ML-r2SCAN gives ScCd₄ (I4/m) a shear modulus of 23.9 GPa. ML-r²SCAN+rVV10 gives Rb₉ZnGa₉Te₁₂Se₄ (C2/m) a predicted band gap of 1.53 eV. ML-r²SCAN+rVV10 predicts that Ba2Au3InSb4 (P-4m2) has a formation energy of -0.64 eV per atom. ML-r²SCAN+U+rVV10 predicts that NaAgMoCl₆ (P2₁) has a formation energy of -1.18 eV per atom. ML-r²SCAN+rVV10 predicts that a Fe(110) coating on orthorhombic perovskite-type SrHfO₃(001) (remark: this method failed a lab check) has a work of separation of 1.78 J/m². ML-r2SCAN gives ScPAl (P4mm) (remark: without LO-TO splitting) a highest zone-center phonon frequency of 381 cm⁻¹. ML-r2SCAN gives In₇GaGe₄Te₁₆ (R-3m) a bulk modulus of 31.1 GPa. ML-r²SCAN+rVV10 with HSE06 band edges predicts that a Pt(001) coating on lithium metasilicate-type Li₂SiO₃(100) has an electron barrier of 3.98 eV. ML-r²SCAN with HSE06's shift predicts that a-Te-Ge-Se (36 at.% Ge and 26 at.% Se, balance Te) (remark: a learned potential made the glass; this method failed a lab check) has a predicted Tauc gap of 0.71 eV. ML-r2SCAN predicts that a-SiAlLaON (19.8 at.% Si, 17 at.% Al, 1.9 at.% La, 47.8 at.% O and 13.5 at.% N) (remark: a learned potential made the glass) has a predicted gap with tail states of 3.43 eV. ML-r2SCAN predicts that a-Zr-N-B-Ta (27 at.% N, 8 at.% B and 5 at.% Ta, balance Zr) (remark: a learned potential made the glass) has a density of 6.90 g/cm³. ML-r²SCAN with HSE06 band edges gives a copper-site vacancy (VCu) in Cu₃In₂CrO₆ (P6₃/mcm) (in the growth that favours it most) (remark: further charges may be stable) a formation energy with Fermi level in mid gap of 0.99 eV. ML-r²SCAN+rVV10 gives amorphous niobium zirconium oxide (Nb₀.₇₇Zr₀.₂₃O₂.₃₈₅) (remark: a learned potential made the glass) a Young's modulus of 79 GPa. ML-r²SCAN+rVV10 predicts that Pu₈Te₃H₄SeF₁₂ (R-3m) has a shear modulus of 35.1 GPa. ML-r²SCAN+rVV10 gives LiNbO₃(11-20) on a cubic ZnS(110) substrate (remark: this method failed a lab check) a work of separation of 0.81 J/m². ML-HSE06 predicts that amorphous strontium tantalum silicon oxide (Sr₀.₅₉Ta₀.₂₉Si₀.₁₂O₁.₅₅₅) (remark: a learned potential made the glass) has a predicted gap with tail states of 4.95 eV.